Surrogate-model predictions

Within ML-estimated r2SCAN+rVV10, a rhombohedral NiBr2(0001)/cubic SnTe(100) junction is found to have a work of separation of 0.28 J m⁻². Within ML-estimated r2SCAN+rVV10, a β-W(110)/orthorhombic Si2N2O(110) junction (remark: this method failed a lab check: work of separation) is found to have a work of separation of 2.72 J m⁻². Within ML-estimated r2SCAN+rVV10, In(101) on LiGaO2(010) (β-NaFeO2 structure) (remark: this method failed a lab check: a work of adhesion's change between two substrates) is found to have a work of separation of 0.92 J m⁻². a tetragonal Cu2ZnSiTe4(110)/tetragonal AlInAs2(100) [zincblende (110)] junction was studied in ML-estimated r2SCAN+rVV10, where its work of separation equals 0.82 J m⁻². a hexagonal Mg(10-10)/hexagonal FeSn(0001) junction was studied in ML-estimated r2SCAN+rVV10, where its work of separation equals 2.11 J m⁻². Within ML-estimated r2SCAN+rVV10, a cubic LaNi2(111)/cubic InSb(110) junction (remark: this method failed a lab check: work of separation) is found to have a work of separation of 1.82 J m⁻². Mo(110) in contact with OsB2(210) was studied in ML-estimated r2SCAN+rVV10 (remark: this method has passed no lab check, and failed one on pairs that react), where its work of separation equals 4.55 J m⁻². a cubic BaMoO3(111)/rhombohedral ZnSnF6(01-12) junction was studied in ML-estimated r2SCAN+rVV10 (remark: this method failed a lab check: work of separation), where its work of separation equals 3.26 J m⁻². a δ-NbN(100)/rhombohedral Bi2Te2Se(0001) junction was studied in ML-estimated r2SCAN+rVV10 (remark: this method failed a lab check: work of separation), where its work of separation equals 0.78 J m⁻². I4/mmm Pa(101) on Pm-3m Ti3InN(111) was studied in ML-estimated r2SCAN+rVV10, where its work of separation equals 3.49 J m⁻². Within ML-estimated r2SCAN+rVV10, a CsCl-type NdZn(110)/MAX-phase Ti2AlN(0001) junction is found to have a work of separation of 3.03 J m⁻². Within ML-estimated r2SCAN+rVV10, P63/mmc AgCoO2(0001) on R-3 ZnSnF6(01-12) is found to have a work of separation of 0.59 J m⁻². a fcc Au(110)/L21 Co2MnAl(110) junction was studied in ML-estimated r2SCAN+rVV10, where its work of separation equals 3.18 J m⁻². a β-Ba2TiO4(001)/orthorhombic Bi2O2S(110) junction was studied in ML-estimated r2SCAN+rVV10, where its work of separation equals 0.87 J m⁻². a spinel MgSc2S4(100)/tetragonal Ba3SiO5(001) junction was studied in ML-estimated r2SCAN+rVV10, where its work of separation equals 1.45 J m⁻². Within ML-estimated r2SCAN+rVV10, a hexagonal Cr2AlC(0001)/tetragonal AgYTe2(101) junction (remark: this method failed a lab check: work of separation) is found to have a work of separation of 2.19 J m⁻². a δ-NbN(100)/cubic ErSb(100) junction was studied in ML-estimated r2SCAN+rVV10, where its work of separation equals 1.47 J m⁻². R-3m Bi(0001) on P6/mmm ScB2(10-11) was studied in ML-estimated r2SCAN+rVV10, where its work of separation equals 1.06 J m⁻². Within ML-estimated r2SCAN+rVV10, an orthorhombic ScSi(111)/α-Pt2Si(101) junction is found to have a work of separation of 2.68 J m⁻². P4/mbm YB4(001) on Pbam Ti9Se2(010) was studied in ML-estimated r2SCAN+rVV10, where its work of separation equals 3.59 J m⁻². a cubic BaMoO3(100)/orthorhombic SrZrO3(001) junction was studied in ML-estimated r2SCAN+rVV10 (remark: this method failed a lab check: work of separation), where its work of separation equals 1.54 J m⁻². Within ML-estimated r2SCAN+rVV10, a hexagonal Mg(10-10)/orthorhombic SiS2(100) junction (remark: this method failed a lab check: work of separation) is found to have a work of separation of 0.19 J m⁻². Within ML-estimated r2SCAN+rVV10, a hexagonal Mg(0001)/CrB-type NiB(010) junction is found to have a work of separation of 2.51 J m⁻². Within ML-estimated r2SCAN+rVV10, a cubic LaS(100)/tetragonal Ta4N5(100) junction is found to have a work of separation of 1.87 J m⁻².